Estimated by a model fitted to DFT

{"compound": "SiGe", "space_group": "F-43m", "system": "interstitially diffusing Fe with charge +2, ordered zinc-blende", "method": "estimated HSE06", "migration barrier [eV]": 0.73}
{"compound": "litharge-type SnO", "system": "Ba_Sn-C_O pair", "method": "surrogate HSE06", "remark": "shallow levels aren't counted", "transition level above valence band (+1/0) [eV]": 0.37}
{"compound": "SiC", "space_group": "P63mc", "system": "0 state of interstitially diffusing Ti, 4H", "method": "surrogate HSE06", "kinetic barrier to long-range diffusion [eV]": 2.67}
{"compound": "zircon, ZrSiO4", "system": "Sc_Zr substitutional defect as a nearest neighbour of Y at a site normally held by Si", "method": "estimated HSE06", "binding energy (positive if they attract) (Sc_Zr(0) + Y_Si(+2) → Sc_Zr–Y_Si(+2)) [eV]": 0.71}
{"compound": "zinc-blende GaSb", "system": "nearest-neighbour pair of a single Zn atom replacing Ga and substitutional Ni on the Ga site", "method": "surrogate HSE06", "charge-conserving binding energy for Ni_Ga(-1) + Zn_Ga(-1) → Ni_Ga–Zn_Ga(-2) [eV]": -0.23}
{"compound": "hexagonal La2O3", "system": "C on O's site next to Sn on La's site", "method": "estimated HSE06", "binding energy, neutral complex from neutral partners [eV]": 2.76}
{"compound": "bulk 2H-MoS2", "system": "La_Mo substitutional defect in the first coordination shell of substitutional Re on the Mo site", "method": "estimated HSE06", "binding energy (positive if they attract) (La_Mo(-1) + Re_Mo(0) → La_Mo–Re_Mo(-1)) [eV]": 0.11}
{"compound": "silicon", "system": "Se at a site normally held by Si paired with a single Be interstitial at nearest-neighbour distance", "method": "ML-estimated HSE06", "binding energy (positive if they attract) (Se_Si(+2) + Be_i(0) → Se_Si–Be_i(+2)) [eV]": 0.82}